Calculated results with some random noise added

| formula | system | theory | remark | stabilization energy of the pair in Sn_Hf(-2) + Sr_Hf(-2) → Sn_Hf–Sr_Hf(-4) [eV] |
|---|---|---|---|---|
| monoclinic HfO2 | Sn on the Hf sublattice with a single Sr atom replacing Hf as its nearest neighbour | approximate HSE06 | some electrons of Sn_Hf–Sr_Hf(-4) may be the host's own | -0.64 |